ML estimates for known or invented materials.

Task: estimate the ML-r²SCAN+rVV10 result for CsRbP₂O₄ (No. 5).
Answer: mh 3.9 m₀